La3Co3Bi [Pmmn] | ML-DFT (r2SCAN) | ħω_p,min 1.13 eV
B1 Ge1 S1 U4 [R32, no. 155] | ML-DFT (r2SCAN) | ħω_p,min 1.29 eV
Ba2Pt5Cu [I4mm] | ML-DFT (r2SCAN) | ħω_p,min 1.58 eV
Pd5 Si1 Sn2 [I4/mmm, no. 139] | ML-DFT (r2SCAN) | ħω_p,min 4.56 eV
In1 Pd14 Sb1 [Pm, no. 6] | ML-DFT (r2SCAN) | ħω_p,min 2.89 eV
Ir9 O16 Sc2 [Immm, no. 71] | ML-DFT (r2SCAN) | ħω_p,min 0.83 eV
Ti2Cu3Pt3 [P-3m1] | ML-DFT (r2SCAN) | ħω_p,min 2.91 eV
Cu1 Ru1 Si2 Y1 [I-4m2, no. 119] | ML-DFT (r2SCAN) | ħω_p,min 3.70 eV
V9Ga [P21/m] | ML-DFT (r2SCAN) | ħω_p,min 2.11 eV
Al3Cr4Au3 [Pnc2] | ML-DFT (r2SCAN) | ħω_p,min 1.58 eV
Al5 Au1 Hf4 [C2/m, no. 12] | ML-DFT (r2SCAN) | ħω_p,min 2.92 eV
C20 Sc9 Ta5 Ti6 [P-3m1, no. 164] | ML-DFT (r2SCAN) | ħω_p,min 2.33 eV
TiV2Zn [Immm] | ML-DFT (r2SCAN) | ħω_p,min 2.13 eV
Al2 La3 Rh3 Sm6 [P4/mnc, no. 128] | ML-DFT (r2SCAN) | ħω_p,min 1.67 eV
Ba2Au4Ga3Sb [P-4m2] | ML-DFT (r2SCAN) | ħω_p,min 2.34 eV
Co3 Ir3 Nb2 [Pmmm, no. 47] | ML-DFT (r2SCAN) | ħω_p,min 3.25 eV
O1 Tl1 Yb1 [P-62m, no. 189] | ML-DFT (r2SCAN) | ħω_p,min 1.27 eV
In4 Mg5 [I4/mmm, no. 139] | ML-DFT (r2SCAN) | ħω_p,min 7.18 eV
Ce1 In2 Sr2 Zn3 [C2/m, no. 12] | ML-DFT (r2SCAN) | ħω_p,min 1.84 eV
BaAuZn3 [I4mm] | ML-DFT (r2SCAN) | ħω_p,min 4.08 eV
K4GaBi [P4/mmm] | ML-DFT (r2SCAN) | ħω_p,min 0.80 eV
Ga2 Mg1 Sc2 Zn3 [P-3m1, no. 164] | ML-DFT (r2SCAN) | ħω_p,min 3.90 eV
Ba6 Ga1 Ru5 [Immm, no. 71] | ML-DFT (r2SCAN) | ħω_p,min 1.44 eV
Ni5 Si2 Ta1 [I4/mmm, no. 139] | ML-DFT (r2SCAN) | ħω_p,min 2.39 eV